AlAs0.1875P0.8125/In0.125Al0.375Ga0.5As on Si(110); ML-HSE06 + SOC (remark: this method failed a lab check); conduction band offset Ec(In0.125Al0.375Ga0.5As) − Ec(AlAs0.1875P0.8125) 0.26 eV
AlAs/MgSe on ZnSe0.25Te0.75(001); ML-HSE06 + SOC (remark: this method failed a lab check); conduction band offset Ec(MgSe) − Ec(AlAs) 0.25 eV